Rough figures, taken from calculations and perturbed at random.

For a system consisting of F on O's site next to Mg on In's site in bixbyite In2O3 (Ia-3), the approximate HSE06 binding energy of the complex (isolated defects minus complex) for F_O• + Mg_In′ → (F_O–Mg_In)× is about 0.3 eV.
The approximate PBE0 functional places the binding energy of the complex (isolated defects minus complex) for Sr_Hf′′ + Zr_Hf× → (Sr_Hf–Zr_Hf)′′ for the (Zr_Hf + Sr_Hf) complex in o-hafnia (Pca21, orthorhombic) at about -0.09 eV.
Result for F on O's site next to interstitial N in monoclinic HfO2 (P21/c) (remark: F_O–N_i can rearrange into a lower defect; N_i can rearrange into a lower defect), approximate r²SCAN level, binding energy of the complex (isolated defects minus complex) for F_O• + N_i• → (F_O–N_i)••: about -0.18 eV.
At the approximate HSE06 level, the binding energy of the complex (isolated defects minus complex) for C_Si× + H_i• → (C_Si–H_i)• for the (H_i + C_Si) complex in beta-silicon nitride is 1.3 eV.
With approximate HSE06, the binding energy of the complex (isolated defects minus complex) for n-type limit, EF = Ec for In on Hf's site next to S on O's site in monoclinic HfO2 (P21/c) (remark: a level of In_Hf–S_O may be missing) is 0.48 eV.
Based on approximate HSE06, the binding energy of the complex (isolated defects minus complex) for n-type limit, EF = Ec for the (Mg_Hf + La_Hf) complex in monoclinic HfZrO4 (HZO) (Pc, monoclinic, an ordered alloy) is estimated at about -0.1 eV.
For the (Sc_Zr + Ge_Zr) complex in monoclinic zirconium dioxide, we find the approximate HSE06 binding energy of the complex (isolated defects minus complex) for n-type limit, EF = Ec to be about -0.31 eV.
Our approximate HSE06 estimate of the binding energy of the complex (isolated defects minus complex) for Ga_Cd• + H_i′ → (Ga_Cd–H_i)× for the (H_i + Ga_Cd) complex in zinc-blende cadmium telluride is 1.04 eV.
Entry for the (N_O + La_Zr) complex in tetragonal ZrSiO4 (zirconium silicate) (I41/amd, tetragonal) (remark: La_Zr–N_O(+4) may not be converged; the host may rearrange around La_Zr–N_O(+4); N_O(+5) can rearrange into a lower defect; N_O(+5) may not be converged; the host may rearrange around N_O(+5)): approximate HSE06 binding energy of the complex (isolated defects minus complex) for La_Zr′ + N_O••••• → (La_Zr–N_O)•••• = 1.01 eV.
Approximate PBE0 predicts the binding energy of the complex (isolated defects minus complex) for Sc_Hf′ + V_O′ → (Sc_Hf–V_O)′′ for Sc on Hf's site next to a vacancy of O in monoclinic HfO2 (P21/c) to be about -0.27 eV.
Q: What is the approximate HSE06 binding energy of the complex (isolated defects minus complex) for EF = Ev + Eg/2 for the (W_In + Si_In) complex in bixbyite indium(III) oxide? A: -0.11 eV.
In the case of Al on Si's site next to C on Si's site in beta-Si3N4 (P63/m), the binding energy of the complex (isolated defects minus complex) for Al_Si′ + C_Si′ → (Al_Si–C_Si)′′ from approximate HSE06 is -0.2 eV.
Checked the approximate PBE0 binding energy of the complex (isolated defects minus complex) for F_O• + V_Ge× → (F_O–V_Ge)• for the (V_Ge + F_O) complex in argutite (germania) (remark: F_O–v_Ge(+1) can rearrange into a lower defect; the host may rearrange around F_O–v_Ge(+1); F_O–v_Ge can rearrange into a lower defect; v_Ge(0) can rearrange into a lower defect; the host may rearrange around v_Ge(0); v_Ge can rearrange into a lower defect) and got 1.1 eV.
Going by approximate HSE06, the binding energy of the complex (isolated defects minus complex) for Al_Zr′ + Ti_Hf′′ → (Al_Zr–Ti_Hf)′′′ for Al on Zr's site next to Ti on Hf's site in HfZrO4 (Pc, an ordered alloy) should be -0.23 eV.
With approximate r²SCAN, the binding energy of the complex (isolated defects minus complex) for In_Ga× + V_Ga′ → (In_Ga–V_Ga)′ for the (V_Ga + In_Ga) complex in alpha-gallium nitride (remark: In_Ga–v_Ga can rearrange into a lower defect) is about 0.14 eV.
